AgGa₃O₅ (space group P2₁2₁2) was studied in ML-HSE06, where its estimated Eg equals 2.4 eV.
Within ML-r2SCAN, Ta2In4O11 (space group P-1) is found to have an effective mass (holes) of 8 m_e.
Within ML-r2SCAN, a (110) slab of Ta₁₁Nb₄ (space group P4₂/mnm) is found to have an electron work function of 4.0 eV.
Within ML-r2SCAN, Ga5C3N (space group P63mc) (remark: without LO-TO splitting) is found to have a highest Γ-point phonon frequency of 820 cm-1.
Within ML-r2SCAN, Li₇NbAl₇Si₇PO₃₃ (space group C2/m) is found to have a modulus of rigidity of 78 GPa.
Sr₈Sb₅F (space group I4̄) was studied in ML-G0W0 with spin-orbit coupling, where its estimated Eg equals 1.7 eV.
Within ML-r2SCAN, Co₂FeInSe₆ (space group C2) is found to have a Drude plasma frequency of 0.8 eV.
Ru in Ir at 800 K was studied in ML-r2SCAN, where its free energy of grain boundary segregation equals -0.1 eV.
Within ML-r2SCAN, Zr4As4W4N7 (space group R-3m) is found to have a modulus of rigidity of 69 GPa.
Ca₂N₂S (space group C2/c) was studied in ML-r2SCAN, where its electron band mass equals 1.0 m_e.
the amorphous SiO₂/HfO₂ interface modified by an oxide layer of 50 at.% Ac and 50 at.% Nb on a cation basis was studied in ML-r2SCAN (remark: a learned potential made the glass; this method failed a lab check; the HfO2 is largely crystalline), where its gate threshold voltage shift equals -0.39 V.
the TiSi-terminated Ti₅Si₃(101̄1) (Mn5Si3 structure)–Os(0001) interface was studied in ML-r2SCAN+rVV10 (remark: this method failed a lab check), where its separation work equals 4.6 J/m^2.
La3ThTi2V2O12 (space group P1) was studied in ML-r2SCAN, where its formation enthalpy equals -3.4 eV atom⁻¹.
AlPSe₂S₂ (space group P1) was studied in ML-r2SCAN+rVV10, where its electron band mass equals 0.8 m_e.
Within ML-r2SCAN+rVV10, silver chromium thiophosphate (AgCrP₂S₆) (space group C2/c) is found to have a κL (avg., isotopically pure, 300 K, r2SCAN-BTE) of 1.5 W m⁻¹ K⁻¹.
Ba3SeGa (space group R-3) was studied in ML-r2SCAN+rVV10, where its B0 equals 20 GPa.
Within ML-r2SCAN+rVV10, a two-layer FeBr₃ slab (remark: this method failed a lab check) is found to have a work of adhesion (Wad) of 0.20 J/m^2.
Within ML-r2SCAN, GaAl₂SI₅ (space group P1̄) is found to have an effective mass (holes) of 2.6 m_e.
Ni in an interstitial position in SiB₂CP₂ (space group Cmc2₁) was studied in an ML model of the study of a defect (r2SCAN, against HSE06's band edges) (remark: further charges may be stable), where its defect formation energy at mid-gap under the most favorable growth conditions equals 3.2 eV.
Within ML-r2SCAN+rVV10, the (201) surface of YGaTe (space group Pnma) is found to have a surface formation energy of 0.8 J/m^2.
a Sr₃Ir/HfO₂ gate stack was studied in ML-r2SCAN (remark: a learned potential made the glass; this method failed a lab check), where its effective work function of the metal on the dielectric equals 3.2 eV.
A (001) slab of HfCe₃Si₄ (space group Pm) was studied in ML-r2SCAN, where its surface formation energy equals 1.2 J/m^2.
Mg in Al at 900 K was studied in ML-r2SCAN, where its free energy of grain boundary segregation equals -0.3 eV.
A (001) slab of CrNbB₂ (space group Amm2) was studied in ML-RPBE, where its energy of nitrogen adsorption with the revised Perdew–Burke–Ernzerhof (RPBE) functional equals -2.0 eV.
amorphous Mo78P12Sr10 oxide was studied in ML-r2SCAN+rVV10 (remark: a learned potential made the glass), where its elastic modulus equals 41 GPa.
Within ML-r2SCAN, Zn and Ni on each other's sites in Co4Ni7Zn (space group P4/mmm) (charge: 0) is found to have a formation energy of a pair of neighbouring anti-site defects of 0.0 eV.
SrPd₆P₄ (space group P4/n) was studied in ML-r2SCAN, where its estimated Eg equals 0.0 eV.
MgCr₂Pt₂PbO₁₂ (space group P3̄1c) was studied in ML-r2SCAN, where its B0 equals 111 GPa.
amorphous SiO₂-ZrO₂-Al₂O₃ (molar ratio 45.8:42.5:11.7) was studied in ML-r2SCAN+rVV10 (remark: a learned potential made the glass), where its formation energy per atom equals -3.2 eV atom⁻¹.
Within ML-r2SCANh, Ruddlesden–Popper Ba₃Zr₂O₇ is found to have a static k value of 39.
Ag(111)/CaS(100) was studied in ML-r2SCAN+rVV10 with HSE06 band edges (remark: this method failed a lab check), where its barrier height ΦBn equals 1.0 eV.
Cd₂BeTe₃ (space group Cmc2₁) was studied in ML-r2SCAN, where its B0 equals 45 GPa.